Values estimated by a neural network (not calculations):

compound & functional & remark & estimated Tauc gap [eV] \\
\hline
amorphous Si77O18Ta5 oxynitride with 19% N & ML-r²SCAN with HSE06's shift & a learned potential made the glass; this method failed a lab check & 4.76 \\